Formula & Theory & Remark & Estimated Tauc gap [eV] \\
\hline
melt-quenched amorphous La45Ti13As42 (at.%) & ML-r2SCAN with HSE06's shift & a learned potential made the glass; this method failed a lab check & 2.28 \\
amorphous Si53Ni47 oxide & ML-r2SCAN with HSE06's shift & a learned potential made the glass; this method failed a lab check & 4.92 \\
amorphous Al54Mg28Si11Hf7 oxide & ML-r2SCAN with HSE06's shift & a learned potential made the glass; this method failed a lab check & 5.69 \\
amorphous B45Si25La24Ca6 oxynitride with 17% N & ML-r2SCAN with HSE06's shift & a learned potential made the glass; this method failed a lab check & 5.24 \\
melt-quenched amorphous (SiO2)0.701(B2O3)0.182(Li2O)0.091(P2O5)0.026 & ML-r2SCAN with HSE06's shift & a learned potential made the glass; this method failed a lab check & 7.63 \\
amorphous Te75La21Al4 oxide & ML-r2SCAN with HSE06's shift & a learned potential made the glass; this method failed a lab check & 3.73 \\
melt-quenched amorphous Ge11Sb8Te72Se9 (at.%) & ML-r2SCAN with HSE06's shift & a learned potential made the glass; this method failed a lab check & 0.61 \\
melt-quenched amorphous (HfO2)0.565(ZrO2)0.387(Y2O3)0.047 & ML-r2SCAN with HSE06's shift & a learned potential made the glass; this method failed a lab check & 5.25 \\
melt-quenched amorphous Hf0.78Nb0.22O1.407N0.469 & ML-r2SCAN with HSE06's shift & a learned potential made the glass; this method failed a lab check & 3.38 \\
amorphous Ti76Zr24 oxynitride with 11% N & ML-r2SCAN with HSE06's shift & a learned potential made the glass; this method failed a lab check & 3.58 \\
melt-quenched amorphous (Ta2O5)0.681(HfO2)0.319 & ML-r2SCAN with HSE06's shift & a learned potential made the glass; this method failed a lab check & 4.71 \\
melt-quenched amorphous B0.66Zr0.22Si0.12O0.668N0.668 & ML-r2SCAN with HSE06's shift & a learned potential made the glass; this method failed a lab check & 3.80 \\
melt-quenched amorphous Si0.62Mg0.38O0.827N0.529 & ML-r2SCAN with HSE06's shift & a learned potential made the glass; this method failed a lab check & 5.10 \\
melt-quenched amorphous Hf0.65Li0.27Ca0.08O0.621N0.596 & ML-r2SCAN with HSE06's shift & a learned potential made the glass; this method failed a lab check & 3.36 \\
amorphous Ta55Si45 oxynitride with 42% N & ML-r2SCAN with HSE06's shift & a learned potential made the glass; this method failed a lab check & 3.47 \\
melt-quenched amorphous (SiO2)0.802(Al2O3)0.126(B2O3)0.072 & ML-r2SCAN with HSE06's shift & a learned potential made the glass; this method failed a lab check & 7.10 \\
amorphous Si62Fe38 oxynitride with 42% N & ML-r2SCAN with HSE06's shift & a learned potential made the glass; this method failed a lab check & 3.82 \\
amorphous Zn49Hf45Ca6 oxide & ML-r2SCAN with HSE06's shift & a learned potential made the glass; this method failed a lab check & 4.26 \\
amorphous As23Se62Te15 & ML-r2SCAN with HSE06's shift & a learned potential made the glass; this method failed a lab check & 1.19 \\
melt-quenched amorphous (La2O3)0.307(HfO2)0.392(SrO)0.301 & ML-r2SCAN with HSE06's shift & a learned potential made the glass; this method failed a lab check & 5.16 \\
melt-quenched amorphous Si0.88B0.07Al0.05O1.689N0.167 & ML-r2SCAN with HSE06's shift & a learned potential made the glass; this method failed a lab check & 6.64 \\
amorphous Al60B23Si17 oxide & ML-r2SCAN with HSE06's shift & a learned potential made the glass; this method failed a lab check & 6.31 \\
melt-quenched amorphous (Ta2O5)0.39(Lu2O3)0.35(La2O3)0.26 & ML-r2SCAN with HSE06's shift & a learned potential made the glass; this method failed a lab check & 5.05 \\
melt-quenched amorphous (ZnO)0.529(B2O3)0.176(P2O5)0.154(Al2O3)0.14 & ML-r2SCAN with HSE06's shift & a learned potential made the glass; this method failed a lab check & 4.94 \\
melt-quenched amorphous Ga22Sb42Se36 (at.%) & ML-r2SCAN with HSE06's shift & a learned potential made the glass; this method failed a lab check & 0.56 \\
melt-quenched amorphous Ta0.59Al0.41O1.68N0.273 & ML-r2SCAN with HSE06's shift & a learned potential made the glass; this method failed a lab check & 4.08 \\
amorphous Si87Mg13 oxide & ML-r2SCAN with HSE06's shift & a learned potential made the glass; this method failed a lab check & 7.01 \\
melt-quenched amorphous (SiO2)0.639(Al2O3)0.299(Bi2O3)0.061 & ML-r2SCAN with HSE06's shift & a learned potential made the glass; this method failed a lab check & 5.06 \\
amorphous B7Se51Te42 & ML-r2SCAN with HSE06's shift & a learned potential made the glass; this method failed a lab check & 0.82 \\
melt-quenched amorphous (HfO2)0.8(Al2O3)0.111(TiO2)0.089 & ML-r2SCAN with HSE06's shift & a learned potential made the glass; this method failed a lab check & 4.41 \\
melt-quenched amorphous (SiO2)0.684(ZrO2)0.246(Al2O3)0.07 & ML-r2SCAN with HSE06's shift & a learned potential made the glass; this method failed a lab check & 5.86 \\
amorphous La62Mg38 oxynitride with 52% N & ML-r2SCAN with HSE06's shift & a learned potential made the glass; this method failed a lab check & 2.64 \\